Estimates, from a fitted model

compound | ML-estimated elastic modulus [GPa]
InLaTe is 67
Er2Nd2O21Si6Yb2 is 178
Ti2.7Nb0.3Al1.1C1.8 is 291
CuNi5 is 203
Er0.667Yb0.667Lu0.2001Dy0.4669Si2O7 is 188
cubic Ba10.29Co0.2Fe2.46 (I-43m) is 13.3
Ta6CuSiC4 is 337
Ti0.87V0.13C is 465
HN5ORb is 18.3
tetragonal AsMo2NbO8 (P42/mnm) is 206
Ti2V8C7.65O1.35N is 395
C3TaZr2 is 474
Zr0.93Y0.07O1.926 is 219
Ge0.97Si0.03C is 357
Ge2N4Zr is 237
LaSb3 is 72